formula	space group	system	theory	result
Ta50Ti6Hg10Pt7	P-3	-	ML-DFT-r2SCAN	bulk modulus B 188 GPa
Sm4Lu2Ti2CuS2O20	Pmn21	Ti and Lu on each other's sites, charge: 0	ML-DFT-r2SCAN	defect formation energy E_form of a closely spaced antisite pair 1.00 eV
Al8Co7CrGe2Rh4Ru2	P4/mmm, tetragonal	-	ML-DFT-r2SCAN	bulk modulus B 203 GPa
C7Ca	Cmmm, orthorhombic	(150) face	ML-DFT-r2SCAN	γ_surf 1.12 J/m2